Surrogate-model predictions

rhombohedral Ni3Se2(10-11)/cubic LuPd(100) interface by ML-predicted r2SCAN+rVV10 => interface separation energy 2.88 J/m^2
C2/m Ni3Sn4(100) on P6422 TaSi2(10-11) by ML-predicted r2SCAN+rVV10 => interface separation energy 2.79 J/m^2
cubic LaB6(111)/hexagonal Ti2AlC(0001) interface by ML-predicted r2SCAN+rVV10 => interface separation energy 3.56 J/m^2
W-ended W2B(001) with a Li(110) overlayer by ML-predicted r2SCAN+rVV10 (remark: this method has passed no lab check, and failed one on pairs that react) => work of interfacial separation per unit area 2.5 J/m^2
cubic Ir3Ge7(100)/orthorhombic YGe3(010) interface by ML-predicted r2SCAN+rVV10 => interface separation energy 2.72 J/m^2
orthorhombic CuSe2(101)/tetragonal CoPt(100) interface by ML-predicted r2SCAN+rVV10 => interface separation energy 2.63 J/m^2
P6/mmm NbAu2(10-10) on I41/amd YVO4(100) by ML-predicted r2SCAN+rVV10 (remark: this method failed a lab check: work of separation) => interface separation energy 1.88 J/m^2
hexagonal AuSn(10-10)/cubic Ge(111) interface by ML-predicted r2SCAN+rVV10 (remark: this method failed a lab check: work of separation) => interface separation energy 1.5 J/m^2
hexagonal VP(10-10)/trigonal HfS2(0001) interface by ML-predicted r2SCAN+rVV10 (remark: this method failed a lab check: work of separation) => interface separation energy 0.32 J/m^2
cubic LaSb(100)/hexagonal Re(0001) interface by ML-predicted r2SCAN+rVV10 => interface separation energy 2.39 J/m^2
orthorhombic TaNi3(001)/delafossite PtCoO2(0001) interface by ML-predicted r2SCAN+rVV10 => interface separation energy 5.83 J/m^2
Cmcm ScGe(111) on Fm-3m Cu(111) by ML-predicted r2SCAN+rVV10 => interface separation energy 2.48 J/m^2